Machine-learning estimates, not calculations

ML-estimated HSE06 run on alpha-Al2O3 [R-3c], Ba_Al-V_Al complex finished: binding energy with the Fermi level at the valence band's top = 1.7 eV
surrogate HSE06 run on monoclinic HfO2, nearest-neighbor pair of substitutional In on the Hf sublattice and a Be_Hf substitution (remark: shallow levels aren't counted) finished: +1/0 transition level relative to the CBM (downward) = 5.05 eV
estimated HSE06 run on 4H-SiC, Sc_Si-Cl_i pair (remark: shallow levels aren't counted) finished: location of ε(+1/0) above the valence band edge = 0.34 eV
ML-predicted HSE06 run on monoclinic ZrO2, nearest-neighbour pair of Sn at a site normally held by Zr and substitutional Si on the Zr site finished: E_B (neutral) = 0.31 eV
ML-HSE06 hybrid DFT run on c-Si, interstitial nitrogen complexed with interstitial vanadium finished: binding energy (positive if they attract) (between neutral defects) = 2.41 eV
ML-predicted HSE06 run on HfSiO4 [I41/amd], Cu on Si's site next to Ti on Si's site finished: Fermi-level-dependent binding energy at mid-gap = 0.23 eV
estimated HSE06 run on alpha-quartz GeO2, single Cl atom replacing O paired with one Cl atom in place of a host O atom at nearest-neighbour distance (remark: shallow levels aren't counted) finished: +1/0 level relative to the VBM = 4.97 eV
surrogate r2SCAN run on Si2N2O, substitutional C on the N sublattice diffusing with a N vacancy with charge 0, orthorhombic finished: diffusion barrier = 4.51 eV
ML-HSE06 run on bixbyite Y2O3, single Cu interstitial as a nearest neighbour of Fe occupying one Y site finished: complex binding energy, Fe_Y(-1) + Cu_i(+1) → Fe_Y–Cu_i(0) = 1.08 eV